Machine-learning estimates, not calculations

[ML-r2SCAN+rVV10] praseodymium dihydride (111)/aluminum nitride (10-10) interface (remark: this method failed a lab check: work of separation): work of separation = 1.48 J m⁻²
[ML-r2SCAN+rVV10] lead selenide (110)/cesium hexafluorogermanate (111) interface: work of separation = 0.2 J m⁻²
[ML-r2SCAN+rVV10] sodium(110)/B-terminated aluminium diboride-type aluminum diboride (0001) (remark: this method has passed no lab check, and failed one on pairs that react): work of separation = 2.02 J m⁻²
[ML-r2SCAN+rVV10] platinum(001)/hafnium oxide (111) (baddeleyite type) (remark: this method failed a lab check: a work of adhesion's change between two substrates): work of separation = 1.3 J m⁻²
[ML-r2SCAN+rVV10] Fd-3m ZnGa2O4(100) on P4/nmm LaSF(001): work of separation = 1.82 J m⁻²
[ML-r2SCAN+rVV10] dinickel boride (211)/V6Si5(010) interface: work of separation = 4.24 J m⁻²
[ML-r2SCAN+rVV10] holmium monosulfide (100)/Pt3Si(10-1) interface: work of separation = 2.29 J m⁻²
[ML-r2SCAN+rVV10] bismuth trifluoride (101)/barium molybdate (112) interface: work of separation = 0.81 J m⁻²
[ML-r2SCAN+rVV10] YbHg(111)/calcium hydride chloride (001) interface (remark: this method failed a lab check: work of separation): work of separation = 0.38 J m⁻²
[ML-r2SCAN+rVV10] silver(111)/boron nitride (0001) (layered boron nitride type) (remark: this method failed its lab check): work of separation = 0.45 J m⁻²
[ML-r2SCAN+rVV10] zirconium monosilicide (001)/silicon disulfide (110) interface (remark: this method failed a lab check: work of separation): work of separation = 0.66 J m⁻²
[ML-r2SCAN+rVV10] LuPd(100)/lithium telluride (110) interface (remark: this method failed a lab check: work of separation): work of separation = 0.96 J m⁻²